| Formula | Symmetry | Functional | Result |
|---|---|---|---|
| HgMg2TeO6 | R-3 | ML-r2SCAN | effective mass of holes 2.1 m_0 |
| CaMg2(BO3)2 | P-1 | ML-r2SCAN | effective mass of holes 4 m_0 |
| ordered Zr0.5Ti1.5CuO5 | R3m | ML-r2SCAN | effective mass of holes 6 m_0 |
| Tb2Nb3Se4OF8 | Pmn21 | ML-r2SCAN | effective mass of holes 6 m_0 |
| CuGaW2O8 | P2/c | ML-r2SCAN | effective mass of holes 4 m_0 |
| Cs4Sr3Br10 | I4/mmm | ML-r2SCAN+rVV10 | effective mass of holes 5 m_0 |
| Bi2Te2S | P63mc | ML-r2SCAN | effective mass of holes 0.5 m_0 |
| TlSr2YBr8 | P2/m | ML-r2SCAN+rVV10 | effective mass of holes 1.5 m_0 |
| C16H18NPSn2 | P-1 | ML-r2SCAN+rVV10 | effective mass of holes 8 m_0 |
| KSrCoH6 | F-43m | ML-r2SCAN | effective mass of holes 48 m_0 |
| OsOBrCl | Imm2 | ML-r2SCAN+rVV10 | effective mass of holes 0.4 m_0 |
| Ag2AuEuO4 | P-3m1 | ML-r2SCAN | effective mass of holes 2.4 m_0 |
| Ge10H11NO | P21/c | ML-r2SCAN+rVV10 | effective mass of holes 1.2 m_0 |
| HfP2S7 | Fddd | ML-r2SCAN+rVV10, averaged at 300 K | ⟨m_h*⟩ 2.2 m_0 |
| Tl4As2S5 | Cm | ML-r2SCAN+rVV10 | effective mass of holes 0.9 m_0 |
| BaSr2F12 | R-3m | ML-r2SCAN | effective mass of holes 5 m_0 |
| C6H16NiAgF4N4 | C2/c | ML-r2SCAN+rVV10 | effective mass of holes 9 m_0 |
| Rb3NpSeS3 | P2/c | ML-r2SCAN+rVV10 | effective mass of holes 5 m_0 |
| KGe3As3 | Pnma | ML-r2SCAN | effective mass of holes 0.7 m_0 |
| ZrGe4O10 | P-1 | ML-r2SCAN | effective mass of holes 2.1 m_0 |
| VSiF8 | Pmna | ML-r2SCAN+U | effective mass of holes 31 m_0 |
| SrCaBiTaO6 | R3 | ML-r2SCAN | effective mass of holes 3.1 m_0 |
| CaMn2O4 | P2/c | ML-r2SCAN+U | effective mass of holes 4 m_0 |
| C14H20CoN18S2 | P-1 | ML-r2SCAN+rVV10 | effective mass of holes 17 m_0 |